# Machine-learning estimates for real and hypothetical materials

[ML-r2SCAN] LaAlN2 in P1 (remark: without LO-TO splitting): ω_max(Γ) = 773 cm⁻¹